Surrogate-model predictions

{"formula": "CoAl(110) on V2C(111) (ζ-Fe2N structure)", "xc": "ML-r2SCAN+rVV10", "remark": "this method has passed no lab check, and failed one on pairs that react", "work of separation [J/m²]": 3.38}
{"formula": "film of HfSiS(001) (P4/nmm) on OsSi(100) (P2_13)", "xc": "ML-r2SCAN+rVV10", "remark": "this method failed a lab check: work of separation", "work of separation [J/m²]": 1.61}
{"formula": "Pbcm TlF(100) on P21/m ZrSe3(001)", "xc": "ML-r2SCAN+rVV10", "work of separation [J/m²]": 0.29}
{"formula": "Fm-3m ThN(111) on R3c LiNbO3(11-20)", "xc": "ML-r2SCAN+rVV10", "remark": "this method failed a lab check: work of separation", "work of separation [J/m²]": 2.7}
{"formula": "P4/mmm FePt(001) on I41/amd Zr9S2(001)", "xc": "ML-r2SCAN+rVV10", "work of separation [J/m²]": 4.53}
{"formula": "film of LaMg2(111) (Fd-3m) on TaC(100) (Fm-3m)", "xc": "ML-r2SCAN+rVV10", "work of separation [J/m²]": 2.12}
{"formula": "P4/nmm LaCuOSe(101) on I41/amd Mg2NF(100)", "xc": "ML-r2SCAN+rVV10", "work of separation [J/m²]": 1.18}
{"formula": "film of TbHg(111) (Pm-3m) on CaCN2(01-12) (R-3m)", "xc": "ML-r2SCAN+rVV10", "remark": "this method failed a lab check: work of separation", "work of separation [J/m²]": 0.91}
{"formula": "P-3m1 Ta2C(0001) on I4/mmm WSi2(001)", "xc": "ML-r2SCAN+rVV10", "work of separation [J/m²]": 4.88}
{"formula": "film of Nb2GaC(0001) (P6_3/mmc) on SmSF(001) (P4/nmm)", "xc": "ML-r2SCAN+rVV10", "remark": "this method failed a lab check: work of separation", "work of separation [J/m²]": 2.68}
{"formula": "film of Nb(110) (Im-3m) on TiO(001) (C2/m)", "xc": "ML-r2SCAN+rVV10", "work of separation [J/m²]": 2.82}
{"formula": "film of Ni3S2(10-11) (R32) on CdGeAs2(100) (I-42d)", "xc": "ML-r2SCAN+rVV10", "remark": "this method failed a lab check: work of separation", "work of separation [J/m²]": 1.2}